The following values are all machine-learning estimates of the named functional's results, rather than calculations or measurements. Some random noise has been added.

The relaxed interfacial work of separation that surrogate r2SCAN+rVV10 assigns to Pb (001)/TaN-terminated ε-TaN-type TaN (11-21) with H at a coverage of 1.67 ML between film and substrate (remark: this method has passed no lab check, and failed one on pairs that react) is about 0.54 J m-2.
The short answer is that the surrogate r²SCAN relaxed separation energy per unit area for Pd (001) bonded to TiN (001) with 8.4 S atoms per square nanometre in between (remark: not checked against measurements) is 1.0 J m-2.
Evaluating the segregation energy (energy change on moving the dopant from inside the semiconductor to its most stable interface site) for an interface between TaIr$_{3}$ and Si (001) containing substitutional Sb (remark: an idealized interface) with surrogate r²SCAN gives -0.6 eV.
[surrogate HSE06] The pairing energy (neutral pair from neutral constituents, energy cost of separating the pair) for the F_i–S_Ge center in germanium is 1.7 eV.
As for an interface between PtTe$_{2}$ and Si (110) containing Se at a site normally held by Si (remark: an idealized interface), the segregation energy (minimum dopant energy over interface sites minus its energy within the semiconductor) with surrogate r²SCAN comes out at -2.0 eV.
Q: What is the surrogate r²SCAN interface segregation energy for Te on a host lattice site at the plane of contact between a-SrO and SiGe (001) (remark: an idealized interface; a learned potential made the glass)? A: -0.83 eV.
Next is a single P atom replacing Si at the plane of contact between YGa$_{2}$ and Si (111) (remark: an idealized interface), where surrogate r²SCAN puts the interface segregation energy at -0.7 eV.
The surrogate r²SCAN data give the interfacial segregation energy (energy at the preferred interface site, taking the semiconductor interior as zero) for Be at a site normally held by Si at the buried interface of Pt$_{2}$Sn$_{3}$-covered Si (110) (remark: an idealized interface) as about -1.4 eV.
With the surrogate HSE06 functional, the binding energy (positive if they attract) (between neutral defects) for interstitial Cl next to interstitial N in Si2N2O (Cmc21) works out to 2.00 eV.
Estimated interface segregation energy (lowest-energy interface site minus semiconductor bulk site) for a single Ru interstitial at an interface site in the AuCu/Si (001) stack (remark: an idealized interface) (surrogate r²SCAN): -1.2 eV.
The surrogate r²SCAN interfacial dopant segregation energy for the Na interstitial located at the Si (001)/YIr boundary (remark: an idealized interface) is -1.6 eV.
This section concerns a beryllium–nickel defect pair (Be_{Ge}–Ni_{Ge}) in diamond-cubic Ge, whose pairing energy for neutral defects (positive means attraction) in surrogate HSE06 is about 0.3 eV.
Applied to Ta-terminated Ta$_{2}$B (001) coated with Re (0001), with S at a coverage of 1/3 ML at the boundary (remark: not checked against measurements), surrogate r²SCAN gives the work of separation (relaxed, with the impurity staying on whichever surface gives the lower energy) as 2.3 J m-2.
For a system consisting of Ca on Ge's site next to interstitial Cu in diamond-cubic Ge (Fd-3m), the surrogate HSE06 association energy (neutral defects, energy released on pairing) is 2.2 eV.
Property: interfacial dopant segregation energy; system: P on a host lattice site located at the Si (001)/Pd$_{2}$B boundary (remark: an idealized interface); surrogate r²SCAN value: about -0.5 eV.
Checked the surrogate HSE06 binding energy of the complex (neutral pair from neutral constituents, positive means attraction) for the fluorine-ruthenium pair (F$_\text{i}$–Ru$_\text{i}$) in zinc-blende BAs and got about 2.04 eV.
The predicted binding energy (neutral pair from neutral constituents, energy cost of separating the pair) for the Na_i-Au_i complex in B1 MgO, using surrogate HSE06, is 4.9 eV.
